Machine-learning estimates, not calculations

With ML-estimated HSE06, we obtain for a Cl atom occupying an O site paired with a V_O vacancy in bixbyite Sc2O3 (remark: shallow levels aren't counted) a thermodynamic charge transition level (+1/0) from the valence band of 5.05 eV.
With surrogate HSE06, we obtain for P substituting for C beside N at a Si site in 4H-SiC a binding energy of the neutral pair of 2.72 eV.
Calculations on Ru atom at an interstitial site carrying total charge +4 in zinc-blende ZnS with estimated r2SCAN yield a diffusion barrier of 1.67 eV.
With surrogate HSE06, we obtain for a complex of substitutional Al on the Ga sublattice and a Te_As substitution in CuAu-I ordered InGaAs2 (P-4m2) (an ordered alloy) a binding energy (Fermi level at the valence band's top) of -0.03 eV.
Calculations on the Ta_Al substitutional defect with interstitial Mn as its nearest neighbour in theta-Al2O3 with ML-estimated HSE06 yield a binding energy (positive if they attract) (Fermi level at mid-gap) of -0.52 eV.
Calculations on one Si atom in place of a host Ga atom in the first coordination shell of Ti at a site normally held by Ga in wurtzite GaN with estimated HSE06 yield a binding energy (positive if they attract) (Si_Ga(+1) + Ti_Ga(0) → Si_Ga–Ti_Ga(+1)) of 0.08 eV.
Calculations on a Ga atom occupying a Zr site beside Ba on the Zr site in monoclinic ZrO2 with ML-HSE06 yield a binding energy for all-neutral constituents of 1.72 eV.
Calculations on a complex of F on the As site and Mg in place of one Ga atom in zinc-blende GaAs with ML-HSE06 yield a binding energy for all-neutral constituents of 2.11 eV.
Calculations on a complex of Ag substituting for Si and Ga in place of one Si atom in α-quartz SiO2 (P3221) with ML-HSE06 yield an energy released by the reaction Ag_Si(+1) + Ga_Si(0) → Ag_Si–Ga_Si(+1) of 1.04 eV.
With estimated HSE06, we obtain for substitutional In on the Si site and a single Be atom replacing Si on neighbouring sites in diamond cubic Si (Fd-3m) a binding energy (positive if they attract) (Be_Si(-2) + In_Si(0) + h⁺ → Be_Si–In_Si(-1)) of 1.01 eV.
With ML-predicted HSE06, we obtain for a nearest-neighbor pair of interstitial K and a Ge_C substitution in diamond (C) (remark: shallow levels aren't counted) a ε(+1/-1) above the valence band maximum of 5.26 eV.
With surrogate r2SCAN, we obtain for Lu migration by the vacancy mechanism in Ag (Fm-3m) (fcc, on Ag's site, paired with a vacancy of Ag) an activation energy for migration of 0.95 eV.
With ML-HSE06, we obtain for the C_O-H_i complex in hafnon, HfSiO4 a reaction energy gain for C_O(-2) + H_i(-1) → C_O–H_i(-3) of -0.63 eV.
Calculations on P at a Ga site next to an extra, interstitial Li atom in β-Ga2O3 with ML-predicted HSE06 yield a binding energy (positive if they attract) (P_Ga(0) + Li_i(+1) → P_Ga–Li_i(+1)) of 0.38 eV.
With estimated HSE06, we obtain for the 1NN complex of W at a site normally held by B with Sr at a site normally held by B in c-BN (remark: shallow levels aren't counted) a transition level above valence band (+2/+1) of 2.34 eV.
Calculations on the Ta_La-V_Al pair in rhombohedral LaAlO3 with estimated HSE06 yield a binding energy for E_F pinned at the valence band's top of -0.32 eV.
With ML-predicted HSE06, we obtain for Si on the Ca site beside O substituting for F in fluorite CaF2 a binding energy (positive if they attract) (Fermi level at mid-gap) of 2.48 eV.
Calculations on Mo_i with charge 0 in AlN (P63mc) (wurtzite) with estimated r2SCAN yield a migration barrier of 2.19 eV.
Calculations on Hf in place of one Mg atom beside Ba in place of one Mg atom in MgO (Fm-3m) with ML-estimated HSE06 yield a fixed-charge binding energy for Ba_Mg(0) + Hf_Mg(0) → Ba_Mg–Hf_Mg(0) of 0.3 eV.
Calculations on Ni in interstitial configuration, q = +1 in zinc-blende InP with ML-predicted r2SCAN yield a long-range migration barrier of 0.52 eV.
Calculations on a pair made of a B-for-Si substitution and a vanadium-for-Ge substitution in zinc blende Si₀.₅Ge₀.₅ (No. 216) (chemically ordered alloy) with surrogate HSE06 yield a binding energy E_b (B_Si′ + vanadium_Ge′ → (B_Si–vanadium_Ge)′′, energy cost of separating the pair) of -0.44 eV.
With ML-HSE06, we obtain for the P_Ge-C_i pair in germanium a binding energy of the pair in charge state +1 of 0.57 eV.
Calculations on F on O's site next to Hf on Zn's site in wurtzite ZnO with ML-estimated HSE06 (remark: shallow levels aren't counted) yield a ε(+3/+1) above the valence band maximum of 2.32 eV.
With ML-r2SCAN, we obtain for Co in interstitial configuration in charge state +2 in ZnSe (zinc-blende) a rate-limiting migration barrier of 0.4 eV.
Calculations on I substituting for N and Si occupying one N site on neighbouring sites in β-Si3N4 with surrogate HSE06 (remark: shallow levels aren't counted) yield a thermodynamic charge transition level (+3/+1) from the valence band of 2.02 eV.
Calculations on a complex of Lu replacing a Zn atom and Re at an In site in crystalline InGaZnO4, with Ga and Zn ordered in rows with estimated HSE06 yield a binding energy when E_F lies at the conduction band's bottom of 0.19 eV.
With ML-estimated HSE06, we obtain for the N_i defect next to the Y_Hf substitutional defect in monoclinic HfO2 (remark: shallow levels aren't counted) a ε(-1/-2) − E_V of 2.86 eV.
With estimated r2SCAN, we obtain for Ge in interstitial configuration in charge state +4 in ZnTe (zinc-blende) a kinetic barrier to long-range diffusion of 1.29 eV.
With ML-predicted HSE06, we obtain for a complex of a Zn atom occupying an Y site and a H_i interstitial in cubic Y2O3 (Ia-3) an energy lowering upon pairing, Zn_Y(-1) + H_i(+1) → Zn_Y–H_i(0) of 0.91 eV.
With surrogate HSE06, we obtain for the Ti_In-C_i complex in bixbyite In2O3 (remark: shallow levels aren't counted) a transition level above valence band (+3/+1) of 2.04 eV.
With estimated HSE06, we obtain for the Se_O substitutional defect and the Sn_Ti substitutional defect on neighbouring sites in anatase TiO2 (I41/amd) a complex binding energy, Se_O(+6) + Sn_Ti(0) → Se_O–Sn_Ti(+6) of 0.02 eV.
Calculations on the C_Ga-P_Sb pair in zinc-blende GaSb with estimated HSE06 yield an equilibrium binding energy at the valence band's top of -0.2 eV.